{"formula": "aluminum phosphide (AlP)", "sg": "P63mc", "case": "substitutional nitrogen on the phosphorus site (NP), growth conditions most conducive to defect formation", "xc": "ML-r2SCAN+rVV10 with HSE06 band edges", "remark": "further charges may be stable", "ΔHf (EF = E_VBM + Eg/2) [eV]": 1.48}
{"formula": "CaCu2Se2", "sg": "P-3m1", "case": "native selenium interstitial (Se_i), growth conditions most conducive to defect formation", "xc": "ML-r2SCAN with HSE06 band edges", "remark": "further charges may be stable", "ΔHf (EF = E_VBM + Eg/2) [eV]": 2.70}
{"formula": "CaBi2O4", "sg": "C2/c", "case": "In on Bi's site", "xc": "an ML model of the study of a defect (r2SCAN, against HSE06's band edges, with one trapped carrier's self-interaction removed)", "remark": "further charges may be stable", "E_form (mid-gap Fermi level, growth conditions favoring the defect) [eV]": 1.24}
{"formula": "Mg2HgZnSe4", "sg": "I-42m", "case": "Cu on Mg's site, in the growth that favours it most", "xc": "ML-r2SCAN+rVV10 with HSE06 band edges", "remark": "further charges may be stable", "ΔHf (EF = E_VBM + Eg/2) [eV]": 0.47}
{"formula": "wurtz-kesterite Li2Se4SnZn", "case": "substitutional magnesium on the lithium site (MgLi), growth conditions most conducive to defect formation", "xc": "ML-r2SCAN with HSE06 band edges", "remark": "further charges may be stable", "ΔHf (EF = E_VBM + Eg/2) [eV]": 0.19}
{"formula": "AgLi3O2", "sg": "Ibam", "case": "native silver interstitial (Ag_i), growth conditions most conducive to defect formation", "xc": "ML-r2SCAN with HSE06 band edges", "remark": "further charges may be stable", "ΔHf (EF = E_VBM + Eg/2) [eV]": 3.68}
{"formula": "Al8In3P12Tm", "sg": "Pbcm", "case": "substitutional nitrogen on the phosphorus site (NP), growth conditions most conducive to defect formation", "xc": "ML-r2SCAN+rVV10 with HSE06 band edges", "remark": "further charges may be stable", "ΔHf (EF = E_VBM + Eg/2) [eV]": 1.49}
{"formula": "GeHf3O8", "sg": "I-42m", "case": "substitutional samarium on the hafnium site (SmHf), growth conditions most conducive to defect formation", "xc": "ML-r2SCAN with HSE06 band edges", "remark": "further charges may be stable", "ΔHf (EF = E_VBM + Eg/2) [eV]": -0.25}
{"formula": "BaCa2P2", "sg": "P-3m1", "case": "native calcium interstitial (Ca_i), growth conditions most conducive to defect formation", "xc": "ML-r2SCAN+rVV10 with HSE06 band edges", "remark": "further charges may be stable", "ΔHf (EF = E_VBM + Eg/2) [eV]": -0.21}
{"formula": "Sr2HfO4", "sg": "P42/ncm", "case": "Lu on Hf's site", "xc": "an ML model of the study of a defect (r2SCAN, against HSE06's band edges, with one trapped carrier's self-interaction removed)", "remark": "further charges may be stable", "E_form (mid-gap Fermi level, growth conditions favoring the defect) [eV]": -0.03}
{"formula": "Mg2P2O7", "sg": "P21/c", "case": "Ga on P's site, in the growth that favours it most", "xc": "ML-r2SCAN with HSE06 band edges", "remark": "further charges may be stable", "ΔHf (EF = E_VBM + Eg/2) [eV]": 1.49}
{"formula": "AlBe2N4P", "sg": "Pc", "case": "hydrogen interstitial defect (H_i)", "xc": "an ML model of the study of a defect (r2SCAN, against HSE06's band edges)", "remark": "further charges may be stable", "E_form (mid-gap Fermi level, growth conditions favoring the defect) [eV]": 2.72}